* CdTe/Zn$_{0.3125}$Cd$_{0.6875}$Se$_{0.125}$Te$_{0.875}$ on ZnTe(001): ML-HSE06+SOC (remark: this method failed a lab check) electron barrier from the first layer into the second -0.01 eV
* amorphous Si83Nb17 oxynitride with 48% N: ML-r2SCAN with HSE06's shift (remark: a learned potential made the glass; this method failed a lab check) estimated Tauc gap 3.43 eV
* KSb$_{0.5}$Nb$_{0.5}$O$_{3}$/PbTiO$_{3}$ on La$_{0.5}$Y$_{0.5}$ScO$_{3}$(001): an ML model of a dielectric-dependent hybrid+SOC (remark: this method failed a lab check) electron barrier from the first layer into the second -0.63 eV
* Ag2ZrF6 (P21/c), at 300 K: ML-r2SCAN isotopically pure lattice thermal conductivity 0.58 W/(m K)
* rhombohedral SrZr$_{4}$O$_{9}$ (R3m): ML-r2SCAN electronic permittivity by r2SCAN 4.54
* tetragonal ordered Cd$_{0.75}$Mg$_{0.25}$S (I$\bar{4}$2m), substitutional Ag impurity at the Cd site (AgCd): an ML model of the study of a defect (r2SCAN, against HSE06's band edges) (remark: further charges may be stable) defect's formation energy in mid-gap, under the growth that favours it 0.69 eV
* P-6m2 NbN(10-11) on F-43m GaP(100): ML-r2SCAN+rVV10 with HSE06 band edges (remark: this method failed a lab check) electron barrier 1.38 eV
* monoclinic Lu$_{2}$TiO$_{5}$ (P2$_{1}$/c): ML-r2SCAN estimated band gap 3.94 eV
* monoclinic Ba$_{2}$BiAsO$_{6}$ (C2/m): ML-r2SCAN static dielectric constant 40.1
* Mg16ScTi2In6Rh2 (P6/mmm): ML-r2SCAN formation energy -0.21 eV/atom
* Al10Zn3Cd2Sn5As20 (I-42m): ML-HSE06 electronic permittivity 9.9
* orthorhombic ordered Sn$_{0.5}$Si$_{0.5}$O$_{2}$ (Cmmm), interstitial Si (Si$_{i}$), at the allowed chemical potentials that minimize its formation energy: ML-r2SCAN with HSE06 band edges (remark: further charges may be stable) formation energy with Fermi level in mid gap 2.46 eV
* N18H22MnO14 (P-421m): ML-r2SCAN+rVV10 formation energy -0.43 eV/atom
* TiGeB4O10 (Ima2): ML-r2SCAN bulk modulus 92 GPa
* monoclinic Rb$_{2}$CaCe$_{2}$S$_{6}$ (C2/m): ML-r2SCAN+rVV10 hole mass 3.02 m_e
* melt-quenched amorphous Ta$_{13.3}$Sn$_{7.3}$Si$_{7.3}$In$_{3.8}$O$_{68.3}$: ML-r2SCAN+rVV10 (remark: a learned potential made the glass) Young's modulus 90 GPa
* triclinic Y$_{2}$Si$_{4}$O$_{11}$ (P$\bar{1}$), O vacancy (VO), at the allowed chemical potentials that minimize its formation energy: ML-r2SCAN+rVV10 with HSE06 band edges (remark: further charges may be stable) formation energy with Fermi level in mid gap 1.14 eV
* Zn(0001) on GeO2(110) (rutile structure): ML-r2SCAN+rVV10 with HSE06 band edges electron barrier 0.22 eV
* CaPb3 on Si(001), with segregated S: ML-r2SCAN interface energy 0.24 J/m²
* orthorhombic Rb$_{2}$PdAs$_{2}$ (Cmcm): ML-r2SCAN electronic permittivity 7.04
* Mg5Te4S (Immm), Li on Mg's site: ML-r2SCAN with HSE06 band edges (remark: further charges may be stable) transition level above valence band (0/-1) 0.00 eV
* melt-quenched amorphous Si$_{18.7}$Ta$_{11.2}$Al$_{4.1}$O$_{54.8}$N$_{11.2}$: ML-r2SCAN (remark: a learned potential made the glass) estimated gap with tail states 2.82 eV
* melt-quenched amorphous Zn$_{29.3}$Hf$_{13.8}$O$_{56.9}$: ML-r2SCAN+rVV10 (remark: a learned potential made the glass) density 7.13 g/cm³
* AlCoF6 (No. 31): ML-r2SCAN+U (remark: without LO-TO splitting) highest zone-center phonon frequency 714 cm-1